ML estimates (not first-principles results):

AuIn2(111)–1L-HfSe2 interface by ML-r²SCAN+rVV10 → ideal work of separation (unrelaxed) 0.48 J/m²
monolayer MoSi2N4 on Os(0001) by ML-r²SCAN+rVV10 → ideal work of separation (unrelaxed) 0.45 J/m²
IrO2(110)–1L-MoSi2N4 interface by ML-r²SCAN+rVV10 → ideal work of separation (unrelaxed) 0.51 J/m²
Ag(111)–1L-WSSe (S side down) interface by ML-r²SCAN+rVV10 → ideal work of separation (unrelaxed) 0.65 J/m²
Ru(10-11)–1L-HfSe2 interface by ML-r²SCAN+rVV10 → ideal work of separation (unrelaxed) 1.45 J/m²
Mg(10-10)–1L-Sb2Te3 interface by ML-r²SCAN+rVV10 → ideal work of separation (unrelaxed) 0.82 J/m²
Tl(10-10)–1L-PtSe2 interface by ML-r²SCAN+rVV10 → ideal work of separation (unrelaxed) 0.53 J/m²
Cu(100)–1L-ZrSe2 interface by ML-r²SCAN+rVV10 → ideal work of separation (unrelaxed) 1.08 J/m²